Surrogate-model predictions

At the estimated HSE06 level, the first-neighbour pair formed by substitutional Mg on the Si site and a single Mg atom replacing Si in HfSiO4 in I41/amd shows an energy lowering upon pairing, Mg_Si(0) + Mg_Si(0) → Mg_Si–Mg_Si(0) of 1.93 eV.
At the estimated HSE06 level, the S_O-S_O pair in tetragonal rutile SnO2 shows a binding energy (positive if they attract) (S_O(0) + S_O(+2) → S_O–S_O(+2)) of 1.34 eV.
According to surrogate HSE06, the 1NN complex of Mn at an interstitial site with interstitial F in silicon has a reaction energy gain for F_i(+1) + Mn_i(0) → F_i–Mn_i(+1) of 1.26 eV.
According to ML-estimated HSE06, a copper atom at an interstitial site beside a B_Be substitution in wurtzite BeO has a binding energy, neutral complex from neutral partners of 3.79 eV.
According to surrogate HSE06, B on Si's site next to Li on Si's site in sinoite (Si2N2O) has an energy lowering upon pairing, B_Si(0) + Li_Si(+1) → B_Si–Li_Si(+1) of 1.38 eV.
At the estimated HSE06 level, a magnesium atom occupying a gallium site next to a Ga_i interstitial in β-Ga2O3 shows a binding energy in the neutral charge state of 4.17 eV.
At the estimated HSE06 level, a complex of S at an O site and a Te_O substitution in hexagonal GeO2 shows a binding energy, neutral complex from neutral partners of 0.44 eV.
At the ML-estimated HSE06 level, Mg on the Ga sublattice and Mg substituting for Ga side by side in zinc-blende GaAs shows a binding energy for Mg_Ga(-1) + Mg_Ga(-1) → Mg_Ga–Mg_Ga(-2) of -0.32 eV.
At the estimated HSE06 level, an interstitial Li atom directly beside an interstitial Cu atom in baddeleyite-type HfO2 shows an equilibrium binding energy at the host's own trapped hole's level of -0.4 eV.
At the ML-estimated HSE06 level, a complex of N replacing a S atom and an extra, interstitial K atom in 2H-WS2 in P63/mmc shows a charge-conserving binding energy for N_S(-1) + K_i(+1) → N_S–K_i(0) of 0.75 eV.
According to ML-predicted hybrid DFT (HSE06), a substitutional tin dopant paired with vanadium in an interstitial position in Ge-I has an E_bind for neutral defects (positive means attraction) of 0.08 eV.
According to estimated HSE06, the C_O-In_La complex in hexagonal La2O3 in P-3m1 has a binding energy (positive if they attract) (C_O(+4) + In_La(0) → C_O–In_La(+4)) of 1.34 eV.